Surrogate-model predictions

ML-HSE predicts that Sc on Ga's site next to interstitial H in zinc-blende GaP [F-43m] has an Eb (neutral pair from neutral constituents, > 0 is attractive) of 0.22 eV.
estimated HSE predicts that La on a lattice site adjacent to Be on a lattice site in diamond (carbon) (remark: shallow levels aren't counted) has an E(-/2-) - E_VBM of 5.27 eV.
ML-predicted HSE predicts that Sc on the B site adjacent to C on the B site in h-boron nitride has an Eb (C_{B}⁰ + Sc_{B}⁻ → (C_{B}–Sc_{B})⁻, > 0 is attractive) of 1.06 eV.
ML-predicted HSE gives an interstitial Be atom adjacent to Hf on the Zr site in baddeleyite (zirconium(IV) oxide) (remark: shallow levels aren't counted) an E(0/2-) - E_VBM of 5.09 eV.
estimated HSE gives an interstitial N atom adjacent to an interstitial Mn atom in m-hafnium(IV) oxide (remark: shallow levels aren't counted) an E(3+/2+) - E_VBM of 1.75 eV.
ML-estimated HSE predicts that N on the O site adjacent to Ag on the Ti site in rutile (titanium(IV) oxide) (remark: shallow levels aren't counted) has an E(+/4-) - E_VBM of 1.85 eV.
estimated HSE predicts that an interstitial H atom adjacent to Lu on the Ge site in quartz-type germanium(IV) oxide (remark: shallow levels aren't counted) has an E(2+/+) - E_VBM of 0.56 eV.
surrogate HSE predicts that Ag on Si's site next to In on Si's site in diamond cubic Si [Fd-3m] has an Eb (EF at midgap, > 0 is attractive) of 0.97 eV.
surrogate HSE predicts that Re on the Ga site adjacent to Cd on the Ga site in gallium mononitride has an Eb (Cd_{Ga}⁻ + Re_{Ga}³⁺ → (Cd_{Ga}–Re_{Ga})²⁺, > 0 is attractive) of 1.45 eV.
estimated HSE gives Nb on the La site adjacent to Ca on the La site in rhombohedral lanthanum aluminium oxide (remark: shallow levels aren't counted) an E(+/0) - E_VBM of 3.24 eV.
surrogate HSE predicts that an interstitial C atom adjacent to Re on the Sc site in cubic scandium sesquioxide [Ia-3, #206] has an Eb (neutral pair from neutral constituents, > 0 is attractive) of 2.24 eV.
surrogate HSE gives interstitial Ni next to interstitial Zn in wurtzite ZnO [P63mc] (remark: shallow levels aren't counted) an E_CBM - E(4+/3+) of 2.32 eV.
surrogate HSE predicts that Y on Hf's site next to a vacancy of Zr in HfZrO4 [Pc] (an ordered alloy) (remark: shallow levels aren't counted) has an E(3-/5-) - E_VBM of 2.19 eV.
ML-predicted HSE gives an interstitial Ni atom adjacent to Si on the Al site in alpha-aluminum(III) oxide [R-3c, #167] an Eb (Si_{Al}⁻ + Ni_{i}⁰ → (Si_{Al}–Ni_{i})⁻, > 0 is attractive) of 1.66 eV.
surrogate HSE predicts that an interstitial Cu atom adjacent to Ti on the Mg site in magnesium monoxide (remark: shallow levels aren't counted) has an E(0/-) - E_VBM of 5.82 eV.
estimated HSE predicts that an O vacancy adjacent to Na on the Si site in alpha-quartz silicon(IV) oxide [P3221, #154] (remark: shallow levels aren't counted) has an E(3+/+) - E_VBM of 0.05 eV.